Estimates, from a fitted model

Table. ML-estimated bulk modulus [GPa].
Ti3B is 135
W3GaTiEu3O14 is 113
Co6Mo6Sn is 253
CoVGe is 169
Sn2Cd3Eu is 43.3
BaSr2 is 11.2
Bi2SrB2O7 is 68
Ga0.84Fe0.21Te is 39.3
CuSe0.1Te0.9 is 40.4
RuTaO4 is 254
Sn3Li5 is 31.7
LaAs0.96P0.04 is 80
WNi2CdO6 is 166
BiSnO2Cl is 59
LaGaAu2 (Fm-3m) is 91
C2F3HgN2 is 11.0